# Machine-learning estimates for real and hypothetical materials (not calculations)

Task: estimate the ML-r2SCAN meta-GGA result for the (001) surface plane of BaPd$_2$Zn (Pmmn, #59).
Answer: work function 1.93 eV

Q: What does ML-r2SCAN meta-GGA give for the (131) surface of Sr3Pd2S (Cmmm)?
A: The work function is 2.52 eV.

Q: What does ML-r2SCAN meta-GGA give for the (001) surface plane of Nb$_2$Si$_2$Y (I4/mmm, #139)?
A: The work function is 2.72 eV.

Q: What does ML-r²SCAN+rVV10 give for the (0001) surface plane of Ge$_7$Pt$_{20}$ (R$\bar{3}$, #148)?
A: The work function is 5.27 eV.